Estimates for ideal, clean interfaces

Within ML-estimated r2SCAN+rVV10, tetragonal MoO2(001) covered by orthorhombic V6Si5(010) is found to have an interfacial work of separation of 2.87 J/m^2. Within ML-estimated r2SCAN+rVV10, cubic Cs2PtCl6(100) covered by orthorhombic Ni2Si(100) (remark: this method failed a lab check: work of separation) is found to have an interfacial work of separation of 0.57 J/m^2.